Estimates, from a fitted model

Columns: ML-estimated formation enthalpy per atom [eV/atom]; ML-estimated incompressibility [gigapascals]; ML-estimated thermal conductivity [W/(m K)]; ML-estimated shear modulus G [GPa]; ML-estimated Debye temperature θ_D [K]
orthorhombic H8Li2O4S (space group No. 62): -1.17 22 1.72 13.2 414
GdP3: -0.90 72 3.14 41.3 325
HfCo2Ge (space group Fm-3m): -0.59 190 16.6 83 359
MgPt2: -0.60 170 42.7 64 268
hexagonal ErF4Na (space group No. 174): -4.00 78 3.86 34.2 369
Cs5In2PtCl13: -1.74 14 0.463 7.0 141
BaYbAs4: -0.93 47 1.17 25.7 212
Cl8HgInK3: -1.65 18 0.51 8.1 164
MnO3Ru: -1.53 180 5.2 63 460
Ga6Te: -0.16 50 7.5 30.1 251
Cd3Dy2Sb4: -0.58 48 1.56 24.5 196
Ti2Ge3Te6S4: -0.57 27 1.08 15.6 194
Sm0.9Sc0.1CoO2.982: -2.62 190 3.77 97 494
Br9K2Rb3Sn: -1.67 12 0.449 5.8 126
orthorhombic BiSBr0.8Cl0.2 (space group No. 62): -0.60 28 0.74 13.5 153
CaGaO6ScSi: -3.25 130 3.85 73 601
Cd2O4Te: -1.30 59 1.47 21.3 243
Co2O3: -1.27 240 17.2 113 619
CoIn2Ni: -0.13 120 22.4 53 296
Ba0.58Ca0.42F2: -4.22 62 3.10 31.0 341
HgY2: -0.46 60 10.6 27.3 211
HfRh2: -0.74 220 11.4 86 297
PPt: -0.57 190 19.7 58 266
H2Li: -0.28 18 7.7 23.1 719